Approximate values from a learned model:

Crystal, Space group, Theory, Result
Ac2O8Ti2Zn, P-4m2, ML-r²SCAN, electronic part of the relative permittivity (εel) 4.71
Ni3O8P2, P21/c, ML-r2SCAN+U and HSE06, electronic part of the relative permittivity (εel) 3.15
CaCdSiO4·H2O, Cc, ML-HSE06, electronic part of the relative permittivity (εel) 2.95
Zn2AlTaO6, P21/c, ML-r2SCANh, electronic part of the relative permittivity (εel) 4.25
Ca2LiO6Pu, P21/c, "ML-HSE06, on the structure from r2SCAN+U", electronic part of the relative permittivity (εel) 4.18
CsS8TaTiW, P3, ML-r²SCAN, ε∞ (r2SCAN) 6.59
BaGa2Se4, Pnma, ML-HSE06, electronic part of the relative permittivity (εel) 5.73
B7BiS8, C2, ML-r2SCAN and r2SCAN+rVV10, electronic part of the relative permittivity (εel) 7.45
La3Mg4Te10Y, Pmc21, ML-r²SCAN, ε∞ (r2SCAN) 9.0
AsK3O4, Pnma, ML-HSE06, electronic part of the relative permittivity (εel) 2.40
Fr2S2O7, P-1, ML-HSE06, electronic part of the relative permittivity (εel) 2.33
C10H12La2O16, Iba2, ML-HSE06, electronic part of the relative permittivity (εel) 2.62
Ge2O6Ti, Pbcn, ML-r²SCAN, electronic part of the relative permittivity (εel) 5.03
Rb4CaAl2WS9, Fddd, ML-r²SCAN, electronic part of the relative permittivity (εel) 3.75
MoO6Sr3, P21/c, ML-r²SCAN, electronic part of the relative permittivity (εel) 4.25
GeTe4Y2, C2/m, ML-r2SCAN and r2SCAN+rVV10, electronic part of the relative permittivity (εel) 11.8
Ba3In3N5, P63, ML-HSE06, electronic part of the relative permittivity (εel) 6.20
O12Pb3Sn4Ti, R3m, ML-HSE06, electronic part of the relative permittivity (εel) 5.21
B3BeLaO7, Pc, ML-r²SCAN, electronic part of the relative permittivity (εel) 3.48
Si2Ge6C4O3, P-1, ML-HSE06, electronic part of the relative permittivity (εel) 6.49
O6ScY3, R-3, "ML-HSE06, on the structure from r2SCAN", ε∞ (HSE06) 3.60
Ba3CaO6Pt, R-3c, ML-PBEsol+U, electronic part of the relative permittivity (εel) 4.87
AgMnSb2O7, C2, ML-r2SCAN+U and HSE06, electronic part of the relative permittivity (εel) 4.61
C6H6BrNO, P21/c, ML-r²SCAN, ε∞ (r2SCAN) 3.05